# Estimates from a network trained on simulations for possibly hypothetical materials (not first-principles results)

Task: estimate the ML-r2SCAN result for Ag6YSb (P4/mmm).
Answer: largest intraband plasma frequency 4.61 eV

Task: estimate the ML-r2SCAN result for Cu4Ge3Sn (#12).
Answer: largest intraband plasma frequency 7.24 eV

Q: What does ML-r2SCAN give for YNi2Ga5 (#156)?
A: The largest intraband plasma frequency is 5.55 eV.

Q: What does ML-r2SCAN give for MgTaGa2Pd (#15)?
A: The largest intraband plasma frequency is 4.31 eV.

Task: estimate the ML-r2SCAN result for Al4ZnGa2Co4Ni (#121).
Answer: largest intraband plasma frequency 3.02 eV

Q: What does ML-r2SCAN+rVV10 give for La10Sb2P4PtS3 (Imma)?
A: The largest intraband plasma frequency is 2.10 eV.

Q: What does ML-r2SCAN+rVV10 give for Gd6Sn2SiTe3 (#12)?
A: The largest intraband plasma frequency is 1.89 eV.

Q: What does ML-r2SCAN give for Ba3Mg2In6Ga10Ni15 (#65)?
A: The largest intraband plasma frequency is 4.08 eV.

Q: What does ML-r2SCAN give for Zr9Fe7Ge12B7 (#166)?
A: The largest intraband plasma frequency is 1.90 eV.

Q: What does ML-r2SCAN give for La2ZnNi9 (P4/mmm)?
A: The largest intraband plasma frequency is 3.04 eV.

Task: estimate the ML-r2SCAN result for GdNi3AlB (P6/mmm).
Answer: largest intraband plasma frequency 4.55 eV

Q: What does ML-r2SCAN give for La2Ni2In (Cmmm)?
A: The largest intraband plasma frequency is 4.41 eV.

Task: estimate the ML-r2SCAN result for Sc2NiIr3Ge4 (P-4m2).
Answer: largest intraband plasma frequency 4.38 eV

Task: estimate the ML-r2SCAN result for BaSr3GaSi6Pt6 (#12).
Answer: largest intraband plasma frequency 4.63 eV

Q: What does ML-r2SCAN give for Sc2Ru3Fe (R-3m)?
A: The largest intraband plasma frequency is 3.97 eV.

Q: What does ML-r2SCAN give for Ta5Nb4 (#139)?
A: The largest intraband plasma frequency is 7.91 eV.

Task: estimate the ML-r2SCAN result for Ti6AlC4 (#63).
Answer: largest intraband plasma frequency 3.82 eV

Task: estimate the ML-r2SCAN result for Ru8MgSn2 (#12).
Answer: largest intraband plasma frequency 3.53 eV

Task: estimate the ML-r2SCAN result for B3TaN5 (#140).
Answer: largest intraband plasma frequency 2.92 eV

Task: estimate the ML-r2SCAN result for Ba2Au3In4Sn (#115).
Answer: largest intraband plasma frequency 4.67 eV

Task: estimate the ML-r2SCAN result for MgMnAlS4 (#160).
Answer: largest intraband plasma frequency 1.42 eV

Task: estimate the ML-r2SCAN result for FePd2Cd (#123).
Answer: largest intraband plasma frequency 5.97 eV

Q: What does ML-r2SCAN give for YPd4Al (#51)?
A: The largest intraband plasma frequency is 4.40 eV.

Task: estimate the ML-r2SCAN result for Zr4CSb (#15).
Answer: largest intraband plasma frequency 2.72 eV